A fitted model's guesses (not first-principles results)

Formula & Space group & Functional & Hole mass [m_e] \\
\hline
BaGeS3 & P2_1/c & ML-r2SCAN+rVV10 & 1.69 \\